Machine-learning estimates for known or invented materials (not simulated directly).

Calculations on Hf₂Cr₂C₃ (space group R-3m, #166) with ML-r2SCAN, quasi-harmonic to first order yield a direction-averaged linear expansion coefficient αL(300 K) computed with the r2SCAN functional of 5.8 ppm/K.
Calculations on BaSb2O6 (space group R32) with ML-r²SCAN yield a mean linear CTE at 300 K of 5.1 ppm/K.
Calculations on SnGe (space group R3m) with ML-r2SCAN+rVV10, quasi-harmonic to first order yield a direction-averaged linear expansion coefficient αL(300 K) computed with the r2SCAN functional of 6.0 ppm/K.
Calculations on GdTiO3 (space group Pnma) with ML-r2SCAN+U yield a mean linear CTE at 300 K of 8.3 ppm/K.
Calculations on CdGePbF₈ (space group P-3m1, #164) with ML-r2SCAN, quasi-harmonic to first order yield a direction-averaged linear expansion coefficient αL(300 K) computed with the r2SCAN functional of 15.9 ppm/K.
With ML-r2SCAN, quasi-harmonic to first order, we obtain for K₅Lu₄Ge₄O₁₆F (space group I-4, #82) a direction-averaged linear expansion coefficient αL(300 K) computed with the r2SCAN functional of 9.9 ppm/K.
With ML-r2SCAN+rVV10, we obtain for SbSe (space group P4/mmm, #123) a mean linear CTE at 300 K of 21.7 ppm/K.
Calculations on Ca₂Ir₃O₈ (space group C2/m, #12) with ML-r2SCAN, quasi-harmonic to first order yield a direction-averaged linear expansion coefficient αL(300 K) computed with the r2SCAN functional of 6.1 ppm/K.
With ML-r2SCAN, quasi-harmonic to first order, we obtain for Ba2SiO4 (space group Pnma) a direction-averaged linear expansion coefficient αL(300 K) computed with the r2SCAN functional of 14.7 ppm/K.
With ML-r2SCAN+U, we obtain for TlWO₄ (space group P2/c, #13) a mean linear CTE at 300 K of 10.7 ppm/K.
Calculations on HfMnAl₉Ag₅ (space group Immm, #71) with ML-r2SCAN, quasi-harmonic to first order yield a direction-averaged linear expansion coefficient αL(300 K) computed with the r2SCAN functional of 14.7 ppm/K.
Calculations on La3YO6 (space group R-3) with ML-r²SCAN yield a mean linear CTE at 300 K of 7.2 ppm/K.
With ML-r2SCAN, quasi-harmonic to first order, we obtain for LiAu₄InSn₆ (space group P-42m, #111) a direction-averaged linear expansion coefficient αL(300 K) computed with the r2SCAN functional of 17.9 ppm/K.
Calculations on K₃LiZr₃S₈ (space group R-3m, #166) with ML-r²SCAN yield a mean linear CTE at 300 K of 19.9 ppm/K.
With ML-r2SCAN+rVV10, we obtain for CaIn₃FeAs₄ (space group I-42d, #122) a mean linear CTE at 300 K of 8.1 ppm/K.
With ML-r²SCAN, we obtain for Mg2Ca2O7 (space group P-1) a mean linear CTE at 300 K of 12.2 ppm/K.
Calculations on Sc₆Ge₂PTe₃ (space group C2/m, #12) with ML-r2SCAN, quasi-harmonic to first order yield a direction-averaged linear expansion coefficient αL(300 K) computed with the r2SCAN functional of 11.5 ppm/K.
With ML-r²SCAN, we obtain for ScZr₆N₈ (space group Fm-3m, #225) a mean linear CTE at 300 K of 6.8 ppm/K.
With ML-r2SCAN, quasi-harmonic to first order, we obtain for Rb₃BO₃ (space group Cmcm, #63) a direction-averaged linear expansion coefficient αL(300 K) computed with the r2SCAN functional of 25.2 ppm/K.
With ML-r²SCAN, we obtain for Nb₂AuB₂ (space group Cmmm, #65) a mean linear CTE at 300 K of 7.2 ppm/K.
With ML-r²SCAN, we obtain for Sr₃B₂N₄ (space group P1, #1) a mean linear CTE at 300 K of 10.5 ppm/K.
Calculations on ScZn₃P₃ (space group P6₃/mmc, #194) with ML-r2SCAN+rVV10 yield a mean linear CTE at 300 K of 12.2 ppm/K.
With ML-r²SCAN, we obtain for EuLi₂O₄ (space group C2/c, #15) a mean linear CTE at 300 K of 15.6 ppm/K.
With ML-r2SCAN, quasi-harmonic to first order, we obtain for Y₄Ir₆O₁₉ (space group I23, #197) a direction-averaged linear expansion coefficient αL(300 K) computed with the r2SCAN functional of 7.8 ppm/K.